A fitted model's guesses for real and hypothetical materials.

1. rhombohedral BaTiF6(10-10)/cubic CsCl(110) interface, coincidence cell 3: ML-r2SCAN+rVV10 with HSE06 band edges valence band offset (BaTiF6 relative to CsCl) -3.3 eV
2. cubic PbTiO3(100)/hexagonal MgTe(10-10) interface: ML-r2SCAN+rVV10 with HSE06 band edges valence band offset (PbTiO3 relative to MgTe) -1.7 eV
3. tetragonal Si3Ge(112) [diamond structure (110)]/orthorhombic BiInO3(010) interface: ML-r2SCAN+rVV10 with HSE06 band edges valence band offset (Si3Ge relative to BiInO3) 2.2 eV
4. cubic ZnSe(100)/rhombohedral Bi2Te2Se(0001) interface: ML-r2SCAN+rVV10 with HSE06 band edges valence band offset (ZnSe relative to Bi2Te2Se) 0.4 eV